These calculated values have been blurred a little, so none is exact

At the approximate DFT-HSE06 level, a phosphorus-for-silicon substitution neighboring a phosphorus-for-silicon substitution in hafnon (HfSiO4) shows a binding energy of the complex for P_Si^{1-} + P_Si^{1+} → (P_Si-P_Si)^{0} (positive = bound) of 0.31 eV. According to approximate DFT-HSE06, Ga on Sn's site next to interstitial H in rutile SnO2 [P42/mnm] has a binding energy of the complex for Ga_Sn^{0} + H_i^{1+} → (Ga_Sn-H_i)^{1+} (positive = bound) of 0.25 eV. According to approximate DFT-HSE06, an oxygen vacancy defect neighboring interstitial hydrogen in cuprite (Cu2O) (remark: the host may rearrange around H_i(-1)) has a binding energy of the complex for Vac_O^{0} + H_i^{1-} → (Vac_O-H_i)^{1-} (positive = bound) of 0.57 eV. According to approximate DFT-HSE06, a boron-on-nitrogen antisite defect neighboring a carbon-for-nitrogen substitution in h-BN [P6_3/mmc, No. 194] (remark: B_N(+1) may not be converged) has a binding energy of the complex for B_N^{1+} + C_N^{0} → (B_N-C_N)^{1+} (positive = bound) of 2.26 eV. According to approximate DFT-HSE06, As on Ge's site next to In on Ge's site in diamond-cubic Ge [Fd-3m] has a binding energy of the complex for neutral defects (positive = bound) of 1.6 eV. At the approximate DFT-HSE06 level, Nb on Zr's site next to a vacancy of O in monoclinic ZrO2 [P21/c] shows a binding energy of the complex for Nb_Zr^{1+} + Vac_O^{1+} → (Nb_Zr-Vac_O)^{2+} (positive = bound) of 0.57 eV. At the approximate DFT-HSE06 level, a carbon-for-nitrogen substitution neighboring a carbon-for-silicon substitution in β-Si3N4 shows a binding energy of the complex for C_N^{1+} + C_Si^{0} → (C_N-C_Si)^{1+} (positive = bound) of 1.23 eV. At the approximate DFT-HSE06 level, a calcium-for-aluminum substitution neighboring a magnesium-for-aluminum substitution in AlN shows a binding energy of the complex for neutral defects (positive = bound) of 0.46 eV.